According to ML-r2SCAN+rVV10, CuZn(110) on Mo-ended Mo3Si(001) (A15 structure) (remark: this method failed a lab check) has an interfacial cleavage energy of 3.20 J m-2.
At the ML-DFT (r2SCAN) level, MgMnGe (P4/nmm) shows a plasma energy of 1.92 eV.